compound  space group  case  theory  result
Ba5Sn2As6  Pbam  -  ML-r2SCAN shifted to the HSE06 gap  real refractive index (589 nm) 3.5
V13Ga3  Amm2  -  ML-r2SCAN  largest sphere-integrated spin magnetic moment 1.2 μB
Si5HF4N  Pnma  -  ML-r2SCAN+SOC  spin-orbit-induced spin splitting in the conduction band 0 meV
RbGaCr2O8  C2/m  -  ML-r2SCAN  r2SCAN gap without SOC 2.7 eV
NbPd2Si4  Pnma  -  ML-r2SCAN  R(633 nm) 51 %
Gd5Sn3S  P63/mcm  -  ML-r2SCAN  R(633 nm) 45 %
P14H16O4Se  P-1  -  ML-r2SCAN+rVV10 shifted to the HSE06 gap  double refraction for 589 nm light 0.16
SWAs2  I422  -  ML-r2SCAN  net magnetization 0.00 μ_B/atom
Lu5W2O12  C2/m  neutral tungsten vacancy defect, W-rich  ML-r2SCAN  Δμ_tot -1.0 μB
Sr3O2(SO4)  Cmc21  -  ML-r2SCAN  electron effective mass m_e* along the c direction 0.5 m0
Pt5Ag2Zn  I4/mmm  -  ML-r2SCAN  smallest principal plasma frequency 3.4 eV
GeAsN3  P21  -  ML-r2SCAN  vibrational zero-point energy 87 meV/atom